Estimated by a model fitted to DFT

Calculations on Li(110)/TaN-terminated Ta<sub>2</sub>N(10−11) with estimated r²SCAN+rVV10 (remark: this method has passed no lab check, and failed one on pairs that react) yield an ideal work of separation (W<sub>sep</sub>) of 2.13 J m-2. With estimated r²SCAN+rVV10, we obtain for RbF(100) on top of monoclinic Al<sub>2</sub>O<sub>3</sub>(100) a separation work of 0.66 J m-2. Calculations on Be(10-11) on top of AlAs(110) with estimated r²SCAN+rVV10 (remark: this method failed a lab check: work of separation) yield a separation work of 1.44 J m-2. With estimated r²SCAN+rVV10, we obtain for Nb(110)/rock salt-type TaN(110) (remark: this method has passed no lab check, and failed one on pairs that react) an ideal work of separation (W<sub>sep</sub>) of 4.24 J m-2. Calculations on Fd-3m LaRh2(100) on F-43m ZnS(100) with estimated r²SCAN+rVV10 (remark: this method failed a lab check: work of separation) yield a separation work of 2.49 J m-2. With estimated r²SCAN+rVV10, we obtain for Cmcm NbB(111) on I41/a BaAu2O4(112) (remark: this method failed a lab check: work of separation) a separation work of 4.21 J m-2. Calculations on Al(100) on top of TbZn(111) with estimated r²SCAN+rVV10 yield a separation work of 2.28 J m-2. With estimated r²SCAN+rVV10, we obtain for FeRh(110) on top of Ta<sub>5</sub>Si<sub>3</sub>(110) a separation work of 4.15 J m-2. With estimated r²SCAN+rVV10, we obtain for Ga(001) on top of DyCl<sub>3</sub>(010) (remark: this method failed a lab check: work of separation) a separation work of 0.3 J m-2. Calculations on TlInS<sub>2</sub>(0001) on top of BaMg<sub>2</sub>As<sub>2</sub>(0001) with estimated r²SCAN+rVV10 yield a separation work of 0.32 J m-2. Calculations on Ba<sub>2</sub>ZnAs<sub>2</sub>(010) on top of CdUO<sub>4</sub>(010) with estimated r²SCAN+rVV10 yield a separation work of 0.79 J m-2. Calculations on Pb(001)/ZrSiO<sub>4</sub>(101) with estimated r²SCAN+rVV10 (remark: this method failed a lab check: a work of adhesion's change between two substrates) yield an ideal work of separation (W<sub>sep</sub>) of 0.76 J m-2.